{"compound": "Na6CdPHAu2O10", "space_group": "P2/m", "method": "ML-HSE06", "heat of formation [eV per atom]": -1.40}
{"compound": "amorphous Al34Si34Te32", "method": "ML-r2SCAN+rVV10", "remark": "a learned potential made the glass", "material density [g cm⁻³]": 4.03}
{"compound": "HfNb₂S₆", "space_group": "C2/m", "method": "ML-HSE06", "predicted energy gap [eV]": 0.00}
{"compound": "Tl (0001)–single-layer arsenene interface", "method": "ML-r2SCAN+rVV10", "energy per unit area to separate the interface into unrelaxed slabs [J m-2]": 0.48}